- HgSb2Se4 (C2/m): ML-r²SCAN+rVV10 shifted to the HSE06 gap efficiency of an ideal solar cell 0.5 μm thick by direct absorption 23.0 %
- Be4B6O12Se (I-43m): ML-r²SCAN hole density of states mass 12.5 m_e
- La3RhZn3Ge2 (P-62m, hexagonal): ML-r²SCAN width of hyperbolic range 0.000 eV
- Ba9CoIr2 (R-3m, rhombohedral): ML-r²SCAN magnetisation 0.011 T
- (H3O)NH4Ge2Cl6 (R3): ML-r²SCAN+rVV10 shifted to the HSE06 gap onset of direct absorption at 1 per μm 4.54 eV
- elpasolite K2NaAlH6: ML-r²SCAN hole density of states mass 2.33 m_e
- V2NiIrRh4 (I-4m2, tetragonal): ML-r²SCAN mean interband ε2 from 800 to 2500 nm 74.1
- Co5N2PdS2 (P4/mbm): ML-r²SCAN width of hyperbolic range 0.000 eV
- titanium oxide sulfate (Pnma, orthorhombic): ML-r²SCAN electron mass (along c) 8.8 m_e
- Ra3WN4 (Pbca, orthorhombic): ML-r²SCAN elastic constant (C33) 82 GPa
- P-6m2 TaN(11-20) on P63/mmc InGaO3(11-20), fit 2: ML-r²SCAN+rVV10 with HSE06 band edges (remark: this method failed a lab check) hole barrier 3.50 eV
- Mg5MnInPN7 (P21, monoclinic): ML-r²SCAN elastic constant (C13) 86 GPa